Estimates, from a fitted model

# ML-estimated E_g [electronvolts]; ML-estimated dielectric constant; ML-estimated compression modulus [GPa]; ML-estimated electronic permittivity; ML-estimated thermal conductivity [W/(m K)]
Tl0.76In0.8Sn0.24Se2: 1.7 23.8 24.6 7.7 0.421
Gd3.42Sc0.58S6: 2.0 20.9 84 7.4 1.22
K2Te2S2O11: 4.1 13.7 29.4 3.1 1.25
MgAs2O6: 5.1 9.6 146 3.3 12.4
K2AgGeIn4: 0.70 17.1 27.6 12 4.55
Al2Ag2Bi2Cl8O3: 2.9 10.8 24.0 3.7 0.53
Lu0.77Nd0.23VO4: 3.6 11.0 134 4.0 6.3
Sc3SbO7: 4.8 19.5 181 4.1 3.58
MgYb1.56Rh0.44O4: 3.0 14.2 153 4.0 3.90
AsBrSe: 2.0 19.0 17.0 7.5 1.29
Mg3Ga3Rh2N3O15: 2.4 8.4 108 3.8 3.06
SrS3: 2.5 11.3 41.6 5.5 1.80
AgBrCl2Rb2: 3.8 7.1 20.7 2.8 0.485
Sr2SmInSe5 (Cmc2_1): 2.3 15.4 46.5 6.1 0.74
SrAg2GeSe4: 1.4 13.2 40.6 7.3 0.51
Y(IO3)3: 4.3 12.8 45.6 4.1 1.30
Cr(ICl3)3: 1.7 5.1 12.1 4.4 0.90
Zr2Si3O10: 7.0 9.6 174 3.3 9.7
Tl2GeTe2.92Se0.08: 0.45 29.7 20.0 14 0.354
TlCdAsSe3 (C2/c): 1.7 21.6 25.1 8 0.467
RbSc(SO3)2: 5.5 7.6 31.8 2.8 1.96
SiCr(LiTe2)2: 1.0 12.0 28.8 8 1.63
Cd(ScO2)2: 4.6 13.6 171 3.9 7.2
In0.2Tm0.8VO4: 3.3 11.8 135 4.0 4.77